1. Ge2 La2 Sc1 (space group Immm, orthorhombic): ML-r2SCAN plasma frequency ωp 2.16 eV
2. Pd2 Pt5 Sc5 (space group C2/m, monoclinic): ML-r2SCAN plasma frequency ωp 3.38 eV
3. Yb2Pt2Pb (space group P4/mbm): ML-r2SCAN plasma frequency ωp 3.27 eV
4. Ba1 Y3 (space group P-6m2, hexagonal): ML-r2SCAN plasma frequency ωp 1.73 eV
5. Ca4LaSe5 (space group I4/mmm): ML-r2SCAN+rVV10 plasma frequency ωp 2.41 eV
6. Al9 Co9 Cr3 Ru1 Sc4 (space group P2/m, monoclinic): ML-r2SCAN plasma frequency ωp 1.81 eV
7. Ag3 Al10 P2 Zr5 (space group P4/mmm, tetragonal): ML-r2SCAN plasma frequency ωp 3.61 eV
8. Ta4 Ti1 (space group I4/m, tetragonal): ML-r2SCAN, from the Fermi surface average plasma frequency ωp 5.84 eV
9. Ni2 Pt7 (space group P-31m, trigonal): ML-r2SCAN plasma frequency ωp 5.83 eV
10. Sc3OAl2 (space group P4/mmm): ML-r2SCAN plasma frequency ωp 3.22 eV
11. Ag1 Ga3 Th2 (space group Fmmm, orthorhombic): ML-r2SCAN plasma frequency ωp 2.96 eV
12. IrHfPt6 (space group Fm-3m): ML-r2SCAN plasma frequency ωp 4.99 eV
13. Cu6 Hf2 Mo1 O1 (space group Imma, orthorhombic): ML-r2SCAN, from the Fermi surface average plasma frequency ωp 3.01 eV
14. Ba2 Mg1 Pt1 (space group Amm2, orthorhombic): ML-r2SCAN plasma frequency ωp 2.69 eV
15. Ag3 Ca6 Eu2 Ga16 Ni9 (space group R-3m, rhombohedral): ML-r2SCAN plasma frequency ωp 2.82 eV
16. C2 Co1 Ge3 Ni2 V3 (space group Amm2, orthorhombic): ML-r2SCAN plasma frequency ωp 2.14 eV
17. Al5 Li1 Ni1 Pd1 (space group I4mm, tetragonal): ML-r2SCAN plasma frequency ωp 5.98 eV
18. AgIn3 (space group Pm-3m): ML-r2SCAN plasma frequency ωp 9.15 eV
19. Ba2 Cu2 Ra1 (space group P4/m, tetragonal): ML-r2SCAN plasma frequency ωp 1.95 eV
20. Al1 Ge3 Pt12 (space group P4/mmm, tetragonal): ML-r2SCAN plasma frequency ωp 2.24 eV
21. La12Cu5In (space group Immm): ML-r2SCAN plasma energy ħω_p (r2SCAN) 1.81 eV
22. Cu13 Mn3 Mo3 Nb5 (space group Im-3m, cubic): ML-r2SCAN plasma frequency ωp 2.90 eV
23. In1 O1 Sr1 Y2 (space group P4/mmm, tetragonal): ML-r2SCAN plasma frequency ωp 2.83 eV
24. ZrPtAl (space group Pnma): ML-r2SCAN plasma frequency ωp 3.49 eV